Machine-learning estimates, not calculations

Co$_3$O$_4$(111)/Li$_2$O(111) stack by ML-predicted r2SCAN+rVV10 → ideal work of separation (W$_{sep}$) 1.78 J/m^2